Machine-learning estimates for known or invented materials (not calculations)

Crystal; Space group; Method; Surface energy [J/m²]
tetragonal LaMgO2(001); #123; ML-r2SCAN meta-GGA; 0.77
cubic TiVRhIn(211); #216; ML-r2SCAN meta-GGA; 1.91